Surrogate-model predictions

| Formula | Theory | Remark | Result |
|---|---|---|---|
| film of Zr₅Si₃(10-10) [P6₃/mcm] on PtGe₂(010) [Pnnm] | estimated r2SCAN+rVV10 | - | ideal work of separation (W_sep) 3.12 J/m2 |
| P3121 IrGe4(10-11) on Pnma BiCuS2(001) | estimated r2SCAN+rVV10 | this method failed a lab check: work of separation | ideal work of separation (W_sep) 0.64 J/m2 |
| film of Mn₅Ge₃(10-10) [P6₃/mcm] on SrMg(100) [Pm-3m] | estimated r2SCAN+rVV10 | - | ideal work of separation (W_sep) 2.01 J/m2 |
| P63/mmc Tl(0001) on Pm-3m ScAl3(100) | estimated r2SCAN+rVV10 | - | ideal work of separation (W_sep) 1.28 J/m2 |
| I4/mmm Ba2ZnN2(101) on R-3m RbYS2(11-20) | estimated r2SCAN+rVV10 | - | ideal work of separation (W_sep) 1.08 J/m2 |
| film of Ni₃C(01-12) [R-3c] on RuGe(110) [P2₁3] | estimated r2SCAN+rVV10 | this method failed a lab check: work of separation | ideal work of separation (W_sep) 3.51 J/m2 |
| film of WN(10-10) [P-6m2] on Ti₃Al(10-10) [P6₃/mmc] | estimated r2SCAN+rVV10 | - | ideal work of separation (W_sep) 3.66 J/m2 |
| film of NiSi(001) [Pnma] on NbAs(103) [I4₁md] | estimated r2SCAN+rVV10 | - | ideal work of separation (W_sep) 2.47 J/m2 |
| film of Bi₂Sn₂O₇(110) [Fd-3m] on RbHoO₂(10-14) [R-3m] | estimated r2SCAN+rVV10 | - | ideal work of separation (W_sep) 0.98 J/m2 |
| film of SiO₂(001) [I-42d] on ZnAl₂Se₄(001) [I-4] | estimated r2SCAN+rVV10 | - | ideal work of separation (W_sep) 1.22 J/m2 |
| film of ThTe(110) [Pm-3m] on CaS(100) [Fm-3m] | estimated r2SCAN+rVV10 | this method failed a lab check: work of separation | ideal work of separation (W_sep) 0.66 J/m2 |
| film of Ta₂AlC(0001) [P6₃/mmc] on RbHoS₂(11-20) [R-3m] | estimated r2SCAN+rVV10 | this method failed a lab check: work of separation | ideal work of separation (W_sep) 1.79 J/m2 |
| film of Ru₅Si₃(110) [Pbam] on NiAl(110) [Pm-3m] | estimated r2SCAN+rVV10 | - | ideal work of separation (W_sep) 4.12 J/m2 |
| film of NdPt₂(110) [Fd-3m] on Pt₃Si(10-1) [C2/m] | estimated r2SCAN+rVV10 | - | ideal work of separation (W_sep) 3.75 J/m2 |
| film of Pt₃Sn(111) on MoC(10−11) | estimated r2SCAN+rVV10 | this method has passed no lab check, and failed one on pairs that react | separation work 3.37 J/m2 |
| film of Ga(010) on CeO₂(111) | estimated r2SCAN+rVV10 | this method failed a lab check: a work of adhesion's change between two substrates | separation work 1.62 J/m2 |
| film of TaP(103) [I4₁md] on TlBiS₂(10-11) [R-3m] | estimated r2SCAN+rVV10 | this method failed a lab check: work of separation | ideal work of separation (W_sep) 0.69 J/m2 |
| film of RbNdO₂(0001) [R-3m] on ZnS(10-10) [P6₃mc] [4H polytype] | estimated r2SCAN+rVV10 | - | ideal work of separation (W_sep) 0.46 J/m2 |
| film of Cu(110) [Fm-3m] on PtAl(110) [P2₁3] | estimated r2SCAN+rVV10 | - | ideal work of separation (W_sep) 3.51 J/m2 |
| Cmcm NiB(111) on I-42m Ag2BaGeS4(110) | estimated r2SCAN+rVV10 | this method failed a lab check: work of separation | ideal work of separation (W_sep) 1 J/m2 |
| R-3c Ni3C(01-12) on Pbcn Mo2C(010) | estimated r2SCAN+rVV10 | - | ideal work of separation (W_sep) 5.12 J/m2 |
| film of Au(111) on Li₂O(110) | estimated r2SCAN+rVV10 | this method failed a lab check: a work of adhesion's change between two substrates | separation work 0.91 J/m2 |
| film of Cu(100) [Fm-3m] on NbP(103) [I4₁md] | estimated r2SCAN+rVV10 | - | ideal work of separation (W_sep) 2.88 J/m2 |
| film of TaNi₃(001) [Pmmn] on La₃TaO₇(110) [Cmcm] | estimated r2SCAN+rVV10 | this method failed a lab check: work of separation | ideal work of separation (W_sep) 1.43 J/m2 |
| film of Ta₂C(0001) [P-3m1] on Os(10-10) [P6₃/mmc] | estimated r2SCAN+rVV10 | - | ideal work of separation (W_sep) 6.6 J/m2 |
| Fm-3m Al(111) on Pm-3n Mo3Ga(110) | estimated r2SCAN+rVV10 | - | ideal work of separation (W_sep) 4.64 J/m2 |
| film of Bi₂Al₄O₉(001) [Pbam] on Li₃P(0001) [P6₃/mmc] | estimated r2SCAN+rVV10 | - | ideal work of separation (W_sep) 0.97 J/m2 |
| Fm-3m Co2MnAl(100) on I4/m Ti4O5(001) | estimated r2SCAN+rVV10 | - | ideal work of separation (W_sep) 2.85 J/m2 |
| film of ZrMo₂(100) [Fd-3m] on CdSe(100) [F-43m] | estimated r2SCAN+rVV10 | this method failed a lab check: work of separation | ideal work of separation (W_sep) 2.52 J/m2 |
| P213 CoSi(111) on Cmce CoGe2(110) | estimated r2SCAN+rVV10 | - | ideal work of separation (W_sep) 3.64 J/m2 |
| P4/mbm Mo3B2(201) on Pm-3m VTc(110) | estimated r2SCAN+rVV10 | - | ideal work of separation (W_sep) 5.68 J/m2 |
| film of NbIr(101) [P4/mmm] on CdSe(110) [F-43m] | estimated r2SCAN+rVV10 | this method failed a lab check: work of separation | ideal work of separation (W_sep) 1.74 J/m2 |